Compound & Symmetry & Case & Method & Remark & Result \\
\hline
orthorhombic GeAsSe(001)/orthorhombic copper germanium telluride (010) interface & - & - & ML-r²SCAN+rVV10 & - & shortest interfacial contact distance 2.72 Å \\
CuSi$_{2}$ & #51 & - & ML-DFT-r2SCAN & - & 400–700 nm absorption cross section per volume of a sphere in water in the small-particle limit 9.2 μm²/μm³ \\
K$_{3}$Ag$_{2}$I$_{5}$ & #71 & - & ML-r²SCAN+rVV10 shifted to the HSE06 gap & - & lowest photon energy with direct absorption coefficient α$_{dir}$ ≥ 10 μm⁻¹ 4.48 eV \\
SrLaCuSe$_{3}$ & #63 & - & ML-DFT-r2SCAN & - & Fröhlich α (holes) 2.27 \\
Ba$_{15}$Th$_{7}$Cu$_{15}$AgSe$_{37}$ & #12 & - & ML-r²SCAN with spin–orbit coupling & - & valence-band spin splitting 0.00 meV \\
ordered Hg$_{0.5}$Zn$_{0.5}$Se & #122 & T/K = 300 & ML-r²SCAN+rVV10 & - & thermal diffusivity α (lattice only) 0.52 mm²/s \\
TlIrRhSe$_{6}$Br$_{9}$ & #2 & - & ML-r²SCAN+rVV10 & - & largest phonon frequency in the Brillouin zone 279 cm⁻¹ \\
P-62m Pd2Ge(10-10) on Fm-3m LiF(100) & - & - & ML-r²SCAN+rVV10 with HSE06 band edges & this method failed a lab check & E$_{F}$ − E$_{v}$ at the interface 5.64 eV \\